- Rb2Al3Sb3 (space group Pnma): ML-r²SCAN+rVV10 m_e* 0.45 m₀
- NbO6SnTi (space group Pc): ML-r²SCAN+U bulk modulus B_0 206 GPa
- Gd2Pd2Sb(201) surface (space group P4/mbm): an ML model of the study of adsorption in HSE06 (starting from r²SCAN's structures) adsorption energy E_ads of N at the HSE06 level -0.22 eV
- CoTiO3 (space group R-3), (10-11) surface, from the bulk band edges: ML-DFT-HSE06 ionization potential (IP) 7.11 eV
- AgTa(PO4)2 (space group C2/m): ML-DFT-r2SCAN hole mass 10.1 m₀
- As4GaLa3 (space group P-43m), vacancy-mediated La self-diffusion, ion charge: 3, path: the easiest: ML-HSE06 on a learned potential's paths migration energy barrier 1.21 eV
- Sr4Zn3IF13 (space group I41/a): ML-DFT-r2SCAN electronic dielectric permittivity ε_el (r2SCAN meta-GGA) 2.53
- Pca21 Bi2MoO6(100) on Pm-3m SrZrO3(100): ML-r²SCAN+rVV10 with HSE06 band edges valence band offset (Bi2MoO6 relative to SrZrO3) -0.14 eV
- Cs2Mn2(P2O7)F2 (space group Pbcn): ML-DFT-HSE06 estimated E_gap 5.16 eV
- melt-quenched amorphous Ge–Sb–Te (20 at.% Ge, 7 at.% Sb and 73 at.% Te): an ML model of a learned potential dens. 5.51 g/cc
- LaSc0.25Al0.75O3/CaHfO3, pseudomorphic on NaNb0.75Sb0.25O3(001): an ML model of a dielectric-dependent hybrid+SOC (remark: this method failed a lab check) conduction band offset (CaHfO3 relative to LaAl0.75Sc0.25O3) 0.31 eV
- Cd3HgS4 (space group I-42m), S on Cd's site: ML-DFT-HSE06 (remark: further charges may be stable) (+1/0) thermodynamic transition level above the valence band edge 0.74 eV
- N3TaTi (space group R-3): ML-DFT-r2SCAN estimated E_gap 1.53 eV
- rhombohedral KTbS2(10-11) with an α-SeO2(100) overlayer: ML-r²SCAN+rVV10 (remark: this method failed a lab check) work of separation 0.63 J m⁻²
- BiCe4Co2Ni14Te3 (space group Cm): ML-DFT-r2SCAN shear modulus G 40.6 GPa
- BeCu on SiGe(110): ML-DFT-r2SCAN interface energy per unit area 1.18 J m⁻²
- amorphous Ba42Si36Al22 oxide: ML-r²SCAN+rVV10 (remark: a learned potential made the glass) formation energy -3.22 eV atom⁻¹
- antifluorite Rh2P(111) on a tetragonal AgYTe2(001) substrate: ML-r²SCAN+rVV10 with HSE06 band edges (remark: this method failed a lab check) barrier height Φ_Bn 0.69 eV
- PtRh2Zr3 (space group Cmmm): ML-DFT-r2SCAN Drude plasma frequency 5.79 eV
- YGe on 4H-SiC(0001): ML-r²SCAN with HSE06 band edges (remark: this method failed a lab check) barrier height Φ_Bn 1.15 eV
- Bi6OSY6 (space group P3m1): ML-DFT-r2SCAN bulk modulus B_0 54 GPa
- Ca2O8Si3 (space group Cc), temperature: 300: ML-DFT-r2SCAN Tr(κ_L)/3 of the isotopically pure material at 300 K (BTE, r2SCAN functional) 2.06 W m-1 K-1
- HfO2–LaAu interface: ML-DFT-r2SCAN (remark: a learned potential made the glass; this method failed a lab check) effective work function 3.37 eV
- BaCa2Si2 (space group P-3), Ba/Si site exchange, charge: 0: ML-DFT-r2SCAN energy cost of swapping two nearby atoms 3.42 eV